## R-3m CaCN$_{2}$(11-20) on I4/mmm ZrAl$_{3}$(001)
ML-r2SCAN+rVV10 results
remark: this method failed a lab check
interfacial work of separation: 1.05 J m-2

## Fd-3m NdPt$_{2}$(110) on P2$_{1}$/m Ir$_{4}$Si$_{5}$(001)
ML-r2SCAN+rVV10 results
remark: this method failed a lab check
interfacial work of separation: 3.44 J m-2

## Im-3m Na(100) on Cmcm FeAl$_{6}$(111)
ML-r2SCAN+rVV10 results
remark: this method failed a lab check
interfacial work of separation: 1.04 J m-2

## Pm-3n W(100) on 4H SiC(10-10)
ML-r2SCAN+rVV10 results
remark: this method failed a lab check
interfacial work of separation: 4.64 J m-2